Estimated by a model fitted to DFT

ML-predicted hybrid DFT (HSE06) gives a tungsten dopant on a hafnium site next to a calcium dopant on a hafnium site in polar orthorhombic hafnium(IV) oxide (#29) (remark: shallow levels aren't counted) a (2-/3-) defect level above the top of the valence band of 5.13 eV.
estimated hybrid DFT (HSE06) gives $\mathrm{S_{i}}$ migration in trisilicon tetranitride (#176) (β-phase, +2 charge state) a migration barrier of 0.71 eV.
estimated hybrid DFT (HSE06) gives Sc on Zr's site next to interstitial N in monoclinic ZrO2 (P21/c) a binding energy E$_{b}$ for Fermi level at the host's own trapped hole's level (> 0 is attractive) of 0.67 eV.
ML-hybrid DFT (HSE06) gives As on O's site next to Hf on Al's site in alpha-Al2O3 (R-3c) (remark: shallow levels aren't counted) a (3+/2+) defect level below the bottom of the conduction band of 6.66 eV.